1. a-HfO₂ with a Rh₃Mo overlayer: ML-r2SCAN meta-GGA (remark: a learned potential made the glass) work per unit area to separate the interface without relaxation 1.9 J/m^2
2. a-Al₂O₃ with a Ru₃Ti overlayer: ML-r2SCAN meta-GGA (remark: a learned potential made the glass) work per unit area to separate the interface without relaxation 2.3 J/m^2
3. largely disordered Sc3Ir on amorphous HfO2: ML-r2SCAN meta-GGA (remark: a learned potential made the glass) work per unit area to separate the interface without relaxation 4.2 J/m^2
4. a-SiO₂ with a MoTa overlayer: ML-r2SCAN meta-GGA (remark: a learned potential made the glass) work per unit area to separate the interface without relaxation 2.2 J/m^2